## CsSbCl4 (space group P-1)
ML-DFT (r2SCAN) results
elastic shear modulus: 5 GPa

## Al3BaRb2Si3 (space group P63/mcm)
ML-DFT (r2SCAN) results
elastic shear modulus: 24 GPa

## Zn3B2O6 (space group C2/c)
ML-DFT (r2SCAN) results
elastic shear modulus: 30 GPa

## TiFeBiLa2Si3 (space group P4/nmm)
ML-DFT-PBEsol results
elastic shear modulus: 48 GPa

## Al3Nb2MnSe8S3 (space group C2)
ML-r2SCAN+rVV10 results
elastic shear modulus: 18 GPa

## Sn2Sm6C11N22 (space group P3m1)
ML-r2SCAN+rVV10 results
elastic shear modulus: 23 GPa

## Ir3PaTe2 (space group Imm2)
ML-DFT (r2SCAN) results
elastic shear modulus: 44 GPa

## Al5Sb (space group Cmmm)
ML-DFT (r2SCAN) results
elastic shear modulus: 19 GPa

## Bi2MgSe2S2 (space group R-3m)
ML-r2SCAN+D4 results
elastic shear modulus: 21 GPa

## In6Ga2Bi (space group C2/m)
ML-DFT (r2SCAN) results
elastic shear modulus: 7 GPa

## Ga4SbAs3 (space group P63mc)
ML-r2SCAN+rVV10 results
elastic shear modulus: 43 GPa

## Y2Ir4CuP3 (space group P-4m2)
ML-DFT (r2SCAN) results
elastic shear modulus: 74 GPa

## BiAg3 (space group P63/mmc)
ML-r2SCAN+rVV10 results
elastic shear modulus: 17 GPa

## Ga5CuSc3 (space group P-62m)
ML-DFT (r2SCAN) results
elastic shear modulus: 66 GPa

## CeTl2NaBr6 (space group Pmna)
ML-r2SCAN+U+rVV10 results
elastic shear modulus: 9 GPa

## Ga4Na3C4 (space group P-6m2)
ML-DFT (r2SCAN) results
elastic shear modulus: 42 GPa

## CdAu4Rh4Mn5 (space group P4/nmm)
ML-DFT (r2SCAN) results
elastic shear modulus: 54 GPa

## Ag2In3Ti4 (space group Cm)
ML-DFT (r2SCAN) results
elastic shear modulus: 46 GPa

## Se2Ni2Rh (space group Immm)
ML-DFT (r2SCAN) results
elastic shear modulus: 45 GPa

## IrCo5 (space group P-62m)
ML-DFT (r2SCAN) results
elastic shear modulus: 97 GPa

## NaSiON (space group Pna21)
ML-r2SCAN+rVV10 results
elastic shear modulus: 74 GPa

## Fe3AlSb3 (space group P4/nmm)
ML-DFT (r2SCAN) results
elastic shear modulus: 37 GPa

## RhCuMg14Li2 (space group P-62m)
ML-DFT (r2SCAN) results
elastic shear modulus: 23 GPa

## SnRh2Ge4 (space group C2/m)
ML-DFT (r2SCAN) results
elastic shear modulus: 46 GPa

## Al3V (space group Pm-3n)
ML-DFT (r2SCAN) results
elastic shear modulus: 94 GPa

## Mg6EuSr2N6 (space group Imma)
ML-r2SCAN+rVV10 results
elastic shear modulus: 65 GPa

## Sr4BeGe2RhPb9 (space group P31m)
ML-DFT (r2SCAN) results
elastic shear modulus: 17 GPa

## Sn2Ag3 (space group I4/mmm)
ML-DFT (r2SCAN) results
elastic shear modulus: 15 GPa

## Cu6In6Zn3Zr3Ac2 (space group I4mm)
ML-r2SCAN+rVV10 results
elastic shear modulus: 49 GPa

## Mo6NbSe8 (space group R-3)
ML-DFT (r2SCAN) results
elastic shear modulus: 35 GPa

## Co2Sr2B2C (space group C2/m)
ML-DFT (r2SCAN) results
elastic shear modulus: 46 GPa

## LaPaH2Cl2 (space group C2)
ML-DFT (r2SCAN) results
elastic shear modulus: 28 GPa